| compound | symmetry | functional | bulk modulus −V(∂P/∂V) [GPa] |
|---|---|---|---|
| monoclinic LaCoO₂ | Cc | ML-r2SCAN meta-GGA | 104 |
| In3Te5Se4 | Pmma | ML-r2SCAN+rVV10 | 27 |
| tetragonal S₃Ru | P4/mmm | ML-r2SCAN meta-GGA | 132 |
| orthorhombic Fe₄RhNi₃ | Pmmm | ML-r2SCAN meta-GGA | 198 |
| monoclinic Hf₄TiGe₃S₁₆ | C2/m | ML-r2SCAN+rVV10 | 28 |
| tetragonal Al₂CrO₆ | I4̄2m | ML-r2SCAN meta-GGA | 78 |
| tetragonal Ti₅Pd₄V | P4/mmm | ML-r2SCAN meta-GGA | 153 |
| monoclinic TaOBr₂ | C2/m | ML-r2SCAN+rVV10 | 31 |
| monoclinic V₆Sn₃O₂₀ | P2/m | ML-r2SCAN meta-GGA | 71 |
| cubic Sr₂YbReO₆ | Fm3̄m | ML-r2SCAN meta-GGA | 153 |
| tetragonal Ba₂Mo₅O₉ | P4/mmm | ML-r2SCAN meta-GGA | 191 |
| tetragonal Sc₄PdGa₅ | P4/mmm | ML-r2SCAN meta-GGA | 93 |